Machine-learning estimates, not calculations

[ML-predicted r2SCAN+rVV10] InF₃(011̄2) [R3̄c]/CuGaSe₂(103) [I4̄2d]: work of separation per unit area = 0.82 J/m²